Machine-learning estimates, not calculations

The Cr_i-Cu_i pair in zinc-blende InP was studied in surrogate HSE06, where its association energy for Cr_i(+2) + Cu_i(+1) → Cr_i–Cu_i(+3) equals -0.37 eV.
Within estimated HSE06, P replacing a Si atom beside Cl on the C site in 3C-SiC is found to have a pair binding energy (Cl_C(+1) + P_Si(+1) + e⁻ → Cl_C–P_Si(+1)) of 0.79 eV.
A complex of Cl replacing a N atom and S in place of one N atom in bulk hexagonal BN was studied in ML-predicted HSE06 (remark: shallow levels aren't counted), where its transition level above valence band (+2/+1) equals 2.66 eV.
F occupying one O site directly beside S on the O sublattice in rutile GeO2 (space group P42/mnm) was studied in estimated HSE06, where its binding energy (positive if they attract) (F_O(+1) + S_O(+2) → F_O–S_O(+3)) equals -0.31 eV.